Estimates, from a fitted model

For each compound: ML-estimated bulk modulus B [gigapascals]; ML-estimated heat of formation [eV per atom]; ML-estimated atomic volume [Å³/atom]
CsEu(FeSb)$_4$ is 39, -0.34, 24.5
Sm$_6$Sc$_4$Fe$_5$Co$_3$S$_{26}$ is 74, -1.54, 19.65
hexagonal CRe$_3$ [P$\bar{6}$m2, hexagonal] is 400, -0.12, 12.20
MnSb$_6$Pt is 67, -0.25, 25.6
fluorine is 4.0, -0.22, 15.15
LiTm(SiO3)2 [C2/c] is 110, -3.33, 11.47
MnAl0.18Zn0.82 is 90, -0.15, 14.31
Er$_{0.9}$Sc$_{0.1}$ is 45, -0.09, 30.0
cubic Ca$_2$Re$_2$O$_7$ [Fd$\bar{3}$m, cubic] is 170, -2.36, 12.12
KAl$_4$Sb$_3$TeO$_{10}$ is 49, -2.37, 17.05
Ba$_3$Na$_2$AlF$_{11}$ is 53, -3.91, 14.97
MoNbMn is 210, -0.10, 15.04
Y$_{0.99}$La$_{0.01}$As$_{0.994}$P$_{0.006}$O$_4$ is 140, -2.72, 13.01
Al$_3$Rb is 35, -0.09, 26.2
Ta$_{0.99}$Zr$_{0.01}$PtSi is 240, -0.71, 14.95
AgC is 73, 0.62, 15.62
Sr$_2$Mn$_3$O$_8$ is 130, -2.42, 12.39
Co3S7 is 90, -0.51, 14.69
Lu$_2$S$_{0.7}$Se$_{0.3}$O$_2$ is 130, -3.51, 15.76
Rb2LiInTe3 is 16, -0.99, 36.8
Ba11Li3Mn2O24P3 is 79, -2.91, 15.31
Zn$_{0.96}$Ba$_{0.04}$CO$_3$ is 120, -1.74, 9.72
IrTe$_4$Ni is 58, -0.25, 23.3
Ti$_5$Fe$_3$O is 180, -0.84, 13.11